compound	symmetry	functional	splitting between the lowest CB and the next like-spin CB [eV]
MnSiHg<sub>3</sub>O<sub>6</sub>	P-1	ML-r2SCAN+U	0.98